amorphous Si61Sr33Al6 oxynitride with 21% N
functional: ML-DFT-r2SCAN
remark: a learned potential made the glass
form. energy: -2.7 eV per atom

amorphous 46Al2O3–38MgO–16.1SiO2 (mol%)
functional: ML-DFT-r2SCAN
remark: a learned potential made the glass
form. energy: -3.0 eV per atom

amorphous 57.5Al2O3–26.8SiO2–15.7TiO2 (mol%)
functional: ML-DFT-r2SCAN
remark: a learned potential made the glass
form. energy: -3.1 eV per atom

a-Si0.56La0.44O0.89N0.593
functional: ML-DFT-r2SCAN
remark: a learned potential made the glass
form. energy: -2.5 eV per atom

a-Si0.91Ti0.05Ga0.04O1.54N0.293
functional: ML-DFT-r2SCAN
remark: a learned potential made the glass
form. energy: -2.6 eV per atom

amorphous Si91Al5Sr4 oxide
functional: ML-DFT-r2SCAN
remark: a learned potential made the glass
form. energy: -2.9 eV per atom

amorphous Si59Y41 oxynitride with 30% N
functional: ML-DFT-r2SCAN
remark: a learned potential made the glass
form. energy: -2.7 eV per atom

amorphous 83.8GeO2–11.5TiO2–4.7Al2O3 (mol%)
functional: ML-DFT-r2SCAN
remark: a learned potential made the glass
form. energy: -2.3 eV per atom

a-Te0.83Y0.17O1.668N0.165
functional: ML-DFT-r2SCAN
remark: a learned potential made the glass
form. energy: -1.7 eV per atom

amorphous 91Al2O3–9Y2O3 (mol%)
functional: ML-DFT-r2SCAN
remark: a learned potential made the glass
form. energy: -3.2 eV per atom

amorphous 74.2SiO2–15.1Al2O3–10.7Ta2O5 (mol%)
functional: ML-DFT-r2SCAN
remark: a learned potential made the glass
form. energy: -2.9 eV per atom

a-Ge13Se70S17
functional: ML-r²SCAN+D3
remark: a learned potential made the glass
form. energy: 0.0 eV per atom